Estimated by a model fitted to DFT

Calculations on a complex of substitutional Ga on the C sublattice and a C_i interstitial in diamond with estimated HSE06 yield a binding energy of the -2 complex of 1.45 eV. With estimated HSE06, we obtain for calcium replacing a titanium atom next to scandium at a titanium site in anatase TiO2 a binding energy (positive if they attract) (Ca_Ti(0) + Sc_Ti(0) → Ca_Ti–Sc_Ti(0)) of 0.39 eV. With ML-HSE06, we obtain for the 1NN complex of the S-on-O substitution with a single Mn atom replacing Zn in zincite (ZnO) a binding energy (positive if they attract) (Fermi level at mid-gap) of 0.13 eV. Calculations on the Si_In-V_In complex in crystalline InGaZnO4, with Ga and Zn ordered in rows with ML-predicted HSE06 yield a binding energy (positive if they attract) (Si_In(+1) + v_In(-2) → Si_In–v_In(-1)) of 1.36 eV. With surrogate HSE06, we obtain for an interstitial Li atom as a nearest neighbour of the V_Zr defect in monoclinic ZrO2 a neutral binding energy of 5.22 eV. Calculations on a nearest-neighbor pair of Se substituting for N and C on the N site in hexagonal BN with surrogate HSE06 yield a complex binding energy for total charge +1 of 0.14 eV. With estimated HSE06, we obtain for substitutional Sb on the Si site as a nearest neighbour of O occupying one C site in beta-SiC a defect-pair binding energy for O_C(+1) + Sb_Si(+1) → O_C–Sb_Si(+2) of 0.12 eV. With ML-HSE06, we obtain for C substituting for O and the Cl interstitial on neighbouring sites in cassiterite (SnO2) a binding energy (positive if they attract) (C_O(+5) + Cl_i(+1) → C_O–Cl_i(+6)) of -0.99 eV. Calculations on Ga on Se's site next to Te on Se's site in zinc-blende ZnSe (F-43m) with ML-estimated HSE06 yield a complex binding energy for total charge +3 of 0.25 eV. Calculations on an extra K atom between lattice sites as a nearest neighbour of one Ge atom in place of a host Si atom in β-Si3N4 with ML-estimated HSE06 yield a defect-pair binding energy for Ge_Si(0) + K_i(+1) → Ge_Si–K_i(+1) of 0.11 eV. With ML-estimated HSE06, we obtain for a Ga_In substitution paired with a Mn atom at an interstitial site in bixbyite In2O3 an association energy for Ga_In(0) + Mn_i(+3) → Ga_In–Mn_i(+3) of 0.61 eV. Calculations on substitutional In on the Si sublattice next to interstitial Mn in silicon with ML-HSE06 yield a charge-conserving binding energy for In_Si(-1) + Mn_i(+2) → In_Si–Mn_i(+1) of 1.15 eV. Calculations on substitutional aluminum on the hafnium sublattice next to strontium in place of one hafnium atom in Hf0.5Zr0.5O2 in hafnia's polar orthorhombic form, with Hf and Zr in alternate (001) planes with surrogate HSE06 yield a pair binding energy (Al_Hf(0) + Sr_Hf(0) → Al_Hf–Sr_Hf(0)) of 1.42 eV. Calculations on Mg at a site normally held by Si adjacent to the Cl_i defect in sinoite (Si2N2O) with ML-HSE06 yield a E_B (neutral) of 3.08 eV. With estimated HSE06, we obtain for a complex of Nb at a site normally held by Si and the Cu_Zr substitutional defect at nearest-neighbour separation in ZrSiO4 (I41/amd) a binding energy when E_F lies at mid-gap of 1.41 eV. Calculations on the nearest-neighbour configuration of the C interstitial and interstitial Ni in bulk 2H-WS2 with ML-predicted HSE06 yield a binding energy evaluated at the valence band's top of -0.18 eV. With ML-predicted HSE06, we obtain for the first-neighbour pair formed by Al on the B sublattice and one Re atom in place of a host B atom in zinc-blende BAs a neutral-state association energy of 0.11 eV. Calculations on B on Hf's site next to C on O's site in o-HfO2 (Pca21) with ML-predicted HSE06 yield a binding energy (positive if they attract) (B_Hf(-3) + C_O(-2) → B_Hf–C_O(-5)) of -0.25 eV. With estimated HSE06, we obtain for a W atom occupying a Mo site beside Re at a Mo site in bulk 2H-MoS2 a pair binding energy (Re_Mo(+1) + W_Mo(0) → Re_Mo–W_Mo(+1)) of -0.19 eV. With ML-predicted HSE06, we obtain for a nearest-neighbor pair of a Li_i interstitial and a Ti_Ga substitution in beta-Ga2O3 a binding energy when E_F lies at mid-gap of -0.38 eV. Calculations on Ga on Al's site next to Mn on Al's site in wurtzite AlN with surrogate HSE06 yield a defect-pair binding energy for Ga_Al(0) + Mn_Al(+1) → Ga_Al–Mn_Al(+1) of 0.02 eV. Calculations on a complex of an interstitial Fe atom and a single P atom replacing Ge at nearest-neighbour separation in germanium with surrogate HSE06 yield a fixed-charge binding energy for P_Ge(+1) + Fe_i(0) → P_Ge–Fe_i(+1) of 0.06 eV. With ML-predicted HSE06, we obtain for Mn at a site normally held by Zn directly beside the C_Zn substitutional defect in zinc-blende ZnS a charge-neutral pair binding energy of 0.43 eV. With ML-HSE, we obtain for a defect pair of vanadium at an interstitial site and Li at an interstitial site in cubic Sc$_{2}$O$_{3}$ a binding energy (positive if they attract) (Li_i(+1) + vanadium_i(+2) → Li_i–vanadium_i(+3)) of -0.38 eV.